Predictions of a model fitted to DFT for real and hypothetical materials (not first-principles results)

amorphous Se76Mg15Sr5Al4 oxynitride with 17% N by ML-r2SCAN+rVV10 (remark: a learned potential made the glass) => density 4.12 g/cm³